| crystal | symmetry | functional | lowest plasma frequency [eV] |
|---|---|---|---|
| CaCu₃Bi₅Pd | #38 | ML-r2SCAN+rVV10 | 3.17 |